Surrogate-model predictions

{"compound": "monoclinic HfO2", "space_group": "P21/c", "system": "B on Hf's site next to interstitial C", "method": "ML-estimated HSE06", "binding energy (positive if they attract) (B_Hf(-1) + C_i(+2) → B_Hf–C_i(+1)) [eV]": 3.83}
{"compound": "4H-silicon carbide", "system": "carbon self-interstitial neighboring lanthanum incorporated on the silicon sublattice (C_i–La_Si)", "method": "ML-estimated HSE06", "remark": "shallow levels aren't counted", "transition level above valence band (-1/-2) [eV]": 3.02}